Estimates, from a fitted model

Columns: ML-estimated forbidden gap [eV]; ML-estimated formation enthalpy [eV/at.]; ML-estimated atomic volume Ω [Å³]
La0.97Nd0.03WN3: 1.31, -1.13, 13.10
Zr2MoO6: 1.36, -3.13, 11.45
Ca2NiRuO6: 0.41, -2.09, 11.13
LiHoS2: 3.50, -2.10, 20.5
La(YS2)3: 2.36, -2.40, 23.5
Si0.4B0.6: 1.81, -0.10, 10.93
BaAgSbO3: 2.79, -1.77, 18.69
Ga1.67Fe0.33O3: 3.08, -2.13, 10.53
LaPS4: 3.56, -1.34, 24.1
Ca3Cu2(ClS2)2: 2.09, -1.66, 20.7
Ga0.96Ni0.04NbO4: 4.04, -2.61, 12.22
SrCu3As4Se12: 1.20, -0.34, 24.9
SrTm2NiO5: 2.58, -3.15, 12.64
NaLa3O6: 4.24, -3.21, 15.61
europium trihydride (EuH3): 1.99, -0.55, 11.55
K2NaTbCl6: 6.38, -2.42, 28.5
Y0.54Dy0.46VO4: 3.62, -3.18, 13.40
Ba22Te3As2O16: 2.32, -2.62, 26.6
Ag0.7Au0.3P2: 1.14, -0.10, 18.89
MgTeI: 2.27, -0.90, 33.6
CsErCdSe3: 2.53, -1.55, 30.8
Ba3Ce9Hf3GeO29: 3.25, -3.59, 14.39
Tl0.8In0.67Sn0.33Se2: 1.62, -0.53, 28.9
Ag3AsSe4: 0.93, -0.11, 24.7
Tl2HgSnO4: 2.26, -1.04, 18.13
BaIn2SnTe6: 0.92, -0.69, 35.8
Ca5Sc7BrO15: 5.49, -3.64, 13.40
SrTa2Sb2O9: 3.91, -2.59, 13.85
Ba2GeSe3.28Te0.72: 1.79, -1.50, 31.6
AgFe0.2Al0.8O2 (#33): 2.60, -1.98, 12.88
Sc3.75Yb0.25C3: 0.90, -0.72, 14.09
Na2O0.8Te0.2: 2.29, -1.37, 18.31